# A fitted model's guesses for possibly hypothetical materials

| compound | symmetry | functional | reflectance in the transparent region below the gap |
|---|---|---|---|
| Ba4OSe3 | R-3m | ML-HSE06 | 0.133 |
| BaGa2La2O7 | C2 | ML-HSE06 | 0.107 |
| BiMg2O6P | Cmcm | ML-HSE06 | 0.082 |
| C2Cs2HgO6 | C2/m | ML-HSE06 | 0.0658 |
| F7HfIn3 | Cm | ML-HSE06 | 0.088 |
| CuGdO2 | P63/mmc | ML-GGA-PBEsol | 0.157 |
| FeO6Ti2Zn | R3 | ML-HSE06 | 0.150 |
| Ba2FO12Si3Tm3 | P-1 | ML-HSE06 | 0.076 |
| As6Nb3O24Tl | R3 | ML-HSE06 | 0.086 |
| In3PS3 | Cm | ML-r2SCAN and r2SCAN+rVV10 | 0.189 |
| RbInAs2O7 | P-1 | ML-r²SCAN | 0.0660 |
| Ag2AlBSe4 | I-4 | ML-r²SCAN | 0.206 |
| AlNbO4 | Pna21 | ML-r²SCAN | 0.135 |
| BeO7SiZn2Zr | P63 | ML-r²SCAN | 0.099 |
| AcO4Ta | C2/c | ML-r²SCAN | 0.115 |
| CoGeLi2S4 | Pc | ML-HSE06 | 0.133 |
| K3LiO7P2 | C2221 | ML-r²SCAN | 0.0436 |
| Co2Se4W | P-42m | ML-r2SCAN and r2SCAN+rVV10 | 0.267 |
| Ge4K7O12Rb | Pna21 | ML-r²SCAN | 0.0546 |
| CdH2O6SbTa | P4mm | ML-HSE06 | 0.110 |
| Ac6La2Se3SO8 | Pmm2 | ML-r²SCAN | 0.148 |
| Ba2O6RaW | Fm-3m | ML-HSE06 | 0.108 |
| BaDyGa2O5 | Pmma | ML-r2SCAN+U and HSE06 | 0.118 |
| AlB2O6Ti | P2/c | ML-HSE06 | 0.087 |